## Ba2SiSe2S2 (space group P21/m)
ML-r²SCAN+rVV10 results
effective hole mass: 0.9 m_e

## orthorhombic ordered MgTe₀.₂₅Se₀.₇₅ (space group Pmn2₁)
ML-r²SCAN+rVV10 results
incompressibility: 47 GPa

## orthorhombic NiNaF₃ (space group Pnma)
ML-r²SCAN results
remark: without LO-TO splitting
highest Γ-point phonon frequency: 512 cm-1

## tetragonal NdOF (space group P4/nmm), (100) slab, from the bulk band edges
ML-HSE06 results
remark: 4f levels left out
IP: 6.0 eV

## C8H16N2NiSe2 (space group C2/c)
ML-r²SCAN+rVV10 results
ΔHf: -0.1 eV atom⁻¹

## rhombohedral Co₂LaSr₅H₁₇ (space group R-3m)
ML-r²SCAN results
clamped-ion dielectric permittivity ε(∞): 4.7

## BaTiO3/LaScO3 on La0.5Bi0.5ScO3(001)
an ML model of a dielectric-dependent hybrid with spin–orbit coupling results
remark: this method failed a lab check
valence band offset of BaTiO₃ with respect to LaScO₃: 0.3 eV

## monolayer GaSe on Y(0001)
ML-r²SCAN+rVV10 with HSE06 band edges results
remark: this method failed a lab check
Schottky barrier to the conduction band: 1.6 eV

## BS (space group R-3m), C on S's site
ML-r²SCAN+rVV10 with HSE06 band edges results
remark: further charges may be stable
charge-state transition level (0/-1) referenced to the VBM: 1.1 eV

## tetragonal ordered Sn₀.₅Si₀.₅S₂ (space group I-4), (110) slab, from the bulk band edges
ML-r²SCAN results
IP: 6.9 eV

## orthorhombic Nb₂TiC₃ (space group Immm), (010) slab
ML-RPBE results
oxygen adsorption energy calculated with the RPBE functional: 0.3 eV

## ScCu2Ga on ZnTe(001)
ML-r²SCAN with HSE06 band edges results
remark: this method failed a lab check
Schottky barrier to the conduction band: 0.8 eV